{"compound": "β-In0.5Al0.5GaO3/β-Ga1.5Al0.5O3 on a (001) β-Al0.25Ga1.75O3 substrate", "method": "an ML model of a dielectric-dependent hybrid+SOC", "remark": "this method failed a lab check", "hole barrier from β-Al0.5In0.5GaO3 into β-Al0.5Ga1.5O3 [eV]": 0.23}
{"compound": "GaSc", "space_group": "Cmme", "method": "ML-PBEsol", "E_f [eV per atom]": -0.63}
{"compound": "Na3BO3", "space_group": "P63/m, No. 176", "system": "carriers: electrons", "method": "ML-HSE06 with spin-orbit coupling where it matters, over all directions", "average electron effective mass [m_e]": 0.52}
{"compound": "Sr2MgCu2", "space_group": "P4/mbm", "system": "(201) surface", "method": "ML-r2SCAN", "work function φ [eV]": 2.81}
{"compound": "AuCuK4Sb2(001) slab", "space_group": "C2/m, No. 12", "system": "from the bulk band edges", "method": "ML-r2SCAN+rVV10", "ionisation energy [eV]": 2.47}
{"compound": "CuBTe2", "space_group": "Pna21, No. 33", "system": "missing Cu atom, under the most favorable growth conditions for the defect", "method": "ML-r2SCAN with HSE06 band edges", "remark": "further charges may be stable", "ΔH_f (E_F = E_VBM + E_g/2) [eV]": -0.71}
{"compound": "Cu(001) on CuAlO2(01−12) (delafossite structure)", "method": "ML-r2SCAN+rVV10", "remark": "this method failed a lab check", "interface separation energy [J m-2]": 1.27}
{"compound": "Zr3Ca2O8", "space_group": "C2/m, No. 12", "method": "ML-r2SCAN+rVV10", "E_f [eV per atom]": -3.62}
{"compound": "GaSb channel with an a-Hf2P2O9 dielectric", "method": "ML-r2SCAN with hybrid band edges", "remark": "a learned potential made the glass; this method failed a lab check", "electron barrier from GaSb into Hf2P2O9 [eV]": 3.26}
{"compound": "RbSmSi2Te2O12", "space_group": "P312", "method": "ML-r2SCAN+rVV10", "shear modulus [GPa]": 49}
{"compound": "Ga4Ba3O9", "space_group": "P-1, No. 2", "method": "ML-PBE0", "remark": "without LO-TO splitting", "highest optical phonon frequency at Γ [cm⁻¹]": 765}
{"compound": "monolayer α-In2Se3 (octahedral In down) on Pd(111)", "method": "ML-r2SCAN+rVV10", "unrelaxed W_sep [J m-2]": 1.64}